Estimates, from a fitted model

For each compound: ML-estimated thermal conductivity k [W/(m K)]; ML-estimated Young's modulus E [GPa]; ML-estimated enthalpy of formation [eV/at.]; ML-estimated melting temperature [K]; ML-estimated θ_D [K]
iron(III) sulfide: 5.1, 95, -0.54, 1193, 380
Zn0.72Hg0.28Se: 1.6, 64, -0.67, 1413, 220
AlYSr$_2$S$_5$: 1.2, 74, -2.14, 1633, 310
K2TeSe4: 0.71, 25.0, -0.67, 681, 170
Al$_5$Yb$_3$S$_{12}$: 2.0, 84, -1.71, 1522, 320
HgSn$_2$Cs$_8$O$_9$: 0.59, 31.5, -1.62, 1008, 160
FeScSb (No. 216): 7.1, 127, -0.64, 1643, 330
Cd$_8$SiSn$_3$: 17, 54, 0.00, 605, 190
Tl$_2$NaBr$_3$ (No. 148): 0.36, 19.0, -1.15, 637, 120
La$_2$BaP$_2$S$_7$: 0.9, 55, -1.63, 1364, 260
Ga$_2$Mn$_3$Se: 6.7, 105, -0.38, 1206, 310
LaLiGe$_2$O$_6$: 2.6, 119, -2.56, 1565, 430
Ge$_{0.64}$Sn$_{0.36}$Sb$_2$Te$_4$: 0.64, 48.4, -0.18, 796, 170
AlAg$_9$Se$_6$: 0.26, 35.9, -0.28, 1129, 150
Pb2IBr4Cl: 0.32, 19.1, -0.76, 580, 110
FeV$_3$O$_9$: 2.7, 85, -2.20, 1212, 410
FeAs$_2$H$_2$F$_{14}$: 1.4, 22.2, -2.11, 431, 240
Te$_6$Zn$_3$Ge$_2$: 1.8, 41.6, -0.34, 936, 180
PdSe$_{1.94}$Te$_{0.06}$: 6.8, 54, -0.28, 967, 200
In0.12Ga0.88As: 11, 103, -0.39, 1326, 320
W$_2$VAl: 23, 327, -0.16, 2244, 440
Bi0.7Sb0.3 (R-3m): 10, 42.4, -0.01, 632, 140
Se0.89Te0.11: 1.1, 30.9, 0.00, 550, 160
Y$_{0.33}$Zr$_{0.67}$O$_{1.926}$: 3.1, 222, -3.84, 2576, 550
In$_5$La$_3$O$_{12}$: 4.5, 152, -2.62, 2081, 400
YPr$_3$Ca$_4$O$_{10}$ (No. 8): 1.4, 151, -3.52, 2133, 440
LiSbWO6: 6.2, 186, -2.02, 1444, 480
Rh$_3$Hf$_3$Sb$_4$ (No. 220): 3.4, 167, -0.84, 1883, 280
SnAg$_2$BaTe$_4$ (No. 23): 0.50, 32.0, -0.63, 1041, 140
Bi$_5$MnEr$_3$: 6.9, 54, -0.62, 1226, 140
Sr2EuReO6 (P21/c): 2.4, 149, -2.83, 2054, 380
Hf$_3$Sr$_4$S$_{10}$: 1.2, 92, -2.08, 1839, 290